Estimated by a model fitted to DFT

crystal  method  remark  work of separation (WoS) [J/m²]
I-42d CuGaTe2(110) on Pbam PbZrO3(100)  estimated r2SCAN+rVV10  -  0.6
cubic V3Sb (110) on a trigonal platinum ditelluride (0001) substrate  estimated r2SCAN+rVV10  -  3.1
tetragonal dimolybdenum nitride (001) on a tetragonal thallium indium ditelluride (110) substrate  estimated r2SCAN+rVV10  this method failed a lab check: work of separation  1.7
monoclinic titanium monoxide (20-1) on a cubic iron rhodium (100) substrate  estimated r2SCAN+rVV10  -  3.9